Surrogate-model predictions

Crystal & Functional & Remark & Work of separation [J/m²] \\
\hline
ε-GaSe(0001) on top of BaBr$_2$(001) & estimated r2SCAN+rVV10 & - & 0.24 \\
BaAg$_5$(0001) on top of PbI$_2$(0001) [4H polytype] & estimated r2SCAN+rVV10 & this method failed a lab check: work of separation & 0.41 \\
I41md NbAs(101) on Im-3m Mo(110) & estimated r2SCAN+rVV10 & - & 4.25 \\
Fm-3m Al(111) on I4/mcm Ni2B(211) & estimated r2SCAN+rVV10 & - & 3.85 \\